Estimates, from a fitted model

ML-estimated energy of formation [eV per atom]
ErPt (space group Pnma, #62): -1.21
TeIr3: 0.14
TaI5: -0.47
HoCd: -0.40
KSe: -1.10
NaSmF4: -3.99
V7C3: -0.50
GdCr2: 0.06